## junction between CdS₀.₄₃₇₅Se₀.₃₁₂₅Te₀.₂₅ and ZnTe₀.₇₅S₀.₂₅, (001) orientation, at the in-plane lattice constant of In₀.₄₃₇₅Ga₀.₅₆₂₅P
ML-HSE06+SOC results
remark: this method failed a lab check
valence-band offset (first layer minus the second layer): -0.45 eV

## junction between Ga₀.₁₈₇₅In₀.₈₁₂₅P and AlSb₀.₃₇₅P₀.₆₂₅, (001) orientation, at the in-plane lattice constant of InP
ML-HSE06+SOC results
remark: this method failed a lab check
valence-band offset (first layer minus the second layer): -0.30 eV

## AlAs0.25Sb0.75/AlAs0.5625Sb0.4375 on In0.375Al0.625Sb(001)
ML-HSE06+SOC results
remark: this method failed a lab check
valence-band offset (first layer minus the second layer): 0.04 eV

## junction between In₀.₃₁₂₅Ga₀.₆₈₇₅As₀.₇₅Sb₀.₂₅ and Al₀.₅₆₂₅In₀.₄₃₇₅As, (001) orientation, at the in-plane lattice constant of AlP
ML-HSE06+SOC results
remark: this method failed a lab check
valence-band offset (first layer minus the second layer): 0.72 eV

## junction between In₀.₃₁₂₅Al₀.₃₁₂₅Ga₀.₃₇₅As and In₀.₆₈₇₅Al₀.₀₆₂₅Ga₀.₂₅As₀.₆₈₇₅Sb₀.₃₁₂₅, (001) orientation, at the in-plane lattice constant of InSb
ML-HSE06+SOC results
remark: this method failed a lab check
valence-band offset (first layer minus the second layer): -0.09 eV

## Si0.84375Ge0.15625/Si0.46875Ge0.4375Sn0.09375 on Si(001)
ML-HSE06+SOC results
remark: this method failed a lab check
valence-band offset (first layer minus the second layer): -0.62 eV

## InAs0.1875P0.8125/Al0.5625Ga0.4375As0.25Sb0.75 on InP(001)
ML-HSE06+SOC results
remark: this method failed a lab check
valence-band offset (first layer minus the second layer): -0.75 eV

## junction between In₀.₃₁₂₅Ga₀.₆₈₇₅As₀.₇₅Sb₀.₂₅ and ZnO, (110) orientation, at the in-plane lattice constant of InP₀.₅₆₂₅Sb₀.₄₃₇₅
ML-HSE06+SOC results
remark: this method failed a lab check
valence-band offset (first layer minus the second layer): 0.93 eV

## InAs/AlAs0.625Sb0.375 on GaAs(001)
ML-HSE06+SOC results
remark: this method failed a lab check
valence-band offset (first layer minus the second layer): 0.20 eV

## junction between GaAs and Al₀.₈₇₅Ga₀.₁₂₅As₀.₆₈₇₅P₀.₃₁₂₅, (001) orientation, at the in-plane lattice constant of MgS₀.₇₅Te₀.₂₅
ML-HSE06+SOC results
remark: this method failed a lab check
valence-band offset (first layer minus the second layer): 0.57 eV

## junction between Cd₀.₆₂₅Zn₀.₃₇₅Se and AlSb₀.₃₁₂₅As₀.₆₈₇₅, (001) orientation, at the in-plane lattice constant of Zn₀.₆₂₅Cd₀.₃₇₅Se
ML-HSE06+SOC results
remark: this method failed a lab check
valence-band offset (first layer minus the second layer): -0.83 eV

## InAs/Al0.875Ga0.125Sb on InP(001)
ML-HSE06+SOC results
remark: this method failed a lab check
valence-band offset (first layer minus the second layer): -0.38 eV